Surrogate-model predictions

P4/mmm TiAl(110) on P-3m1 SrMg2Sb2(0001) | ML-r2SCAN+rVV10 (remark: this method failed a lab check: work of separation) | work of separation per unit area 1.3 J/m^2
orthorhombic SrNbO₃(010) grown on cubic TmAu(100) | ML-r2SCAN+rVV10 | work of separation per unit area 2.5 J/m^2
tetragonal Ca₄P₂O(001) grown on orthorhombic Ba₃P₄(100) | ML-r2SCAN+rVV10 | work of separation per unit area 0.8 J/m^2
rhombohedral MoS₂(0001) grown on hexagonal CaAgAs(10-10) | ML-r2SCAN+rVV10 | work of separation per unit area 0.6 J/m^2
cubic YPt₃(111) grown on SiO₂(101) [P4₁2₁2] | ML-r2SCAN+rVV10 (remark: this method failed a lab check: work of separation) | work of separation per unit area 2.5 J/m^2
hexagonal Ti₂AlN(10-10) grown on hexagonal NbB₂(10-11) | ML-r2SCAN+rVV10 | work of separation per unit area 1.9 J/m^2
Fm-3m CoSi2(111) on Fm-3m Na2O(111) | ML-r2SCAN+rVV10 (remark: this method failed a lab check: work of separation) | work of separation per unit area 1.2 J/m^2
trigonal CaMg₂Bi₂(0001) grown on cubic Ge(111) | ML-r2SCAN+rVV10 | work of separation per unit area 1.2 J/m^2
hexagonal Ti₂AlC(0001) grown on cubic LaPt₂(110) | ML-r2SCAN+rVV10 | work of separation per unit area 3.9 J/m^2
TaN(10-10) [P-62m] grown on trigonal Sc₂C(10-10) | ML-r2SCAN+rVV10 | work of separation per unit area 3.3 J/m^2
Ta(110) on WSi2(110) (molybdenum disilicide structure) | ML-r2SCAN+rVV10 (remark: this method has passed no lab check, and failed one on pairs that react) | interface separation energy 5 J/m^2
Pmmn Ag3Sn(100) on R-3m KErTe2(11-20) | ML-r2SCAN+rVV10 (remark: this method failed a lab check: work of separation) | work of separation per unit area 0.7 J/m^2
tetragonal FeNi(100) grown on cubic PrH₂(110) | ML-r2SCAN+rVV10 | work of separation per unit area 2.4 J/m^2
Pm-3n Cr3Si(110) on P63/mmc Pt2B(0001) | ML-r2SCAN+rVV10 | work of separation per unit area 4.5 J/m^2
P63/mmc Ti(0001) on Pnma TlF3(101) | ML-r2SCAN+rVV10 (remark: this method failed a lab check: work of separation) | work of separation per unit area 9.5 J/m^2
cubic LaPb₃(111) grown on trigonal HfS₂(0001) | ML-r2SCAN+rVV10 (remark: this method failed a lab check: work of separation) | work of separation per unit area 0.6 J/m^2
I-4 Zr3Te(110) on Pnma LaRhO3(001) | ML-r2SCAN+rVV10 (remark: this method failed a lab check: work of separation) | work of separation per unit area 5.7 J/m^2
hexagonal Nb₃Se₄(10-10) grown on cubic HfRu(110) | ML-r2SCAN+rVV10 | work of separation per unit area 2 J/m^2
Fd-3m CoCr2O4(110) on Pnma Sr3SiO(100) | ML-r2SCAN+rVV10 | work of separation per unit area 2.4 J/m^2
rhombohedral CaCO₃(21-34) grown on tetragonal Cu₂ZnGeS₄(110) | ML-r2SCAN+rVV10 | work of separation per unit area 0.7 J/m^2
orthorhombic CaCl₂(010) grown on rhombohedral RbNdS₂(10-14) | ML-r2SCAN+rVV10 | work of separation per unit area 0.5 J/m^2
cubic CaSe(100) grown on rhombohedral KNdS₂(10-11) | ML-r2SCAN+rVV10 | work of separation per unit area 0.4 J/m^2
tetragonal TiH₂(112) grown on cubic TiN(100) | ML-r2SCAN+rVV10 | work of separation per unit area 2.7 J/m^2
I4/mmm WSi2(110) on Fm-3m LaH2(111) | ML-r2SCAN+rVV10 | work of separation per unit area 2.4 J/m^2
Fm-3m YSb(100) on P4mm BaTiO3(100) | ML-r2SCAN+rVV10 (remark: this method failed a lab check: work of separation) | work of separation per unit area 1.1 J/m^2
W(110) [Im-3m] grown on hexagonal NbAu₂(10-10) | ML-r2SCAN+rVV10 | work of separation per unit area 5.3 J/m^2
orthorhombic Ni₂Si(100) grown on tetragonal AgAlTe₂(110) | ML-r2SCAN+rVV10 (remark: this method failed a lab check: work of separation) | work of separation per unit area 1.7 J/m^2
hexagonal NbN(10-11) grown on hexagonal YSi₂(11-20) | ML-r2SCAN+rVV10 | work of separation per unit area 2.8 J/m^2
rhombohedral BiI₃(0001) grown on trigonal AgScSe₂(0001) | ML-r2SCAN+rVV10 | work of separation per unit area 0.5 J/m^2
Ta₂C(01−12)–Ni(111) interface | ML-r2SCAN+rVV10 (remark: this method has passed no lab check, and failed one on pairs that react) | interface separation energy 4.2 J/m^2
cubic Mo(111) grown on orthorhombic Ag₂SO₄(001) | ML-r2SCAN+rVV10 (remark: this method failed a lab check: work of separation) | work of separation per unit area 2.3 J/m^2
R-3m Y2C(0001) on R3m RbIO3(11-20) | ML-r2SCAN+rVV10 (remark: this method failed a lab check: work of separation) | work of separation per unit area 6.1 J/m^2